Values estimated by a neural network (not calculations).

| crystal | theory | equilibrium interfacial distance d0 [angstrom] |
|---|---|---|
| RuAl(110)/MoN(0001) (δ-MoN type) stack | ML-r²SCAN+rVV10 | 1.23 |